ML-r2SCAN predicts that cubic Ba3Ga22Pd7Pt10 (Fm-3m) has a cohesive energy of 4.36 eV atom⁻¹.
ML-r2SCAN predicts that monoclinic Tl2Sn5O5 (C2/m) has a cohesive energy of 4.00 eV atom⁻¹.
ML-r2SCAN predicts that orthorhombic KCoGa5 (Cmcm) has a cohesive energy of 2.93 eV atom⁻¹.
ML-r²SCAN+rVV10 gives SrY2Al2Si2Se3 (Cm) a cohesive energy of 4.85 eV atom⁻¹.
ML-r²SCAN+rVV10 gives triclinic Pb14H6Br2BaN2O8 (P-1) a cohesive energy of 3.73 eV atom⁻¹.
ML-r2SCAN predicts that tetragonal Zr2N (I41/amd) has a cohesive energy of 6.77 eV atom⁻¹.
ML-r²SCAN+rVV10 gives Tl2PaTi2Te6 (C2/m) a cohesive energy of 4.07 eV atom⁻¹.
ML-r2SCAN predicts that orthorhombic HfGe (Pnma) has a cohesive energy of 5.84 eV atom⁻¹.
ML-r²SCAN+rVV10 gives hexagonal Ge3BTe2 (P63/mmc) a cohesive energy of 3.87 eV atom⁻¹.
ML-r2SCAN predicts that cubic ScFeCoSb (F-43m) has a cohesive energy of 4.26 eV atom⁻¹.
ML-r²SCAN+rVV10 gives ZnGaHfN3 (P21) a cohesive energy of 5.32 eV atom⁻¹.
ML-r2SCAN gives orthorhombic LaY2Pd (Cmcm) a cohesive energy of 4.50 eV atom⁻¹.
ML-r2SCAN predicts that rhombohedral NiPd3Bi8 (R-3) has a cohesive energy of 3.09 eV atom⁻¹.
ML-r2SCAN gives triclinic Mg2ZnCu6F18 (P-1) a cohesive energy of 3.96 eV atom⁻¹.
ML-r2SCAN predicts that ScMn2Cd9 (P4/mmm) has a cohesive energy of 1.82 eV atom⁻¹.
ML-r2SCAN predicts that orthorhombic Rb2AlCl5 (Pnma) has a cohesive energy of 3.55 eV atom⁻¹.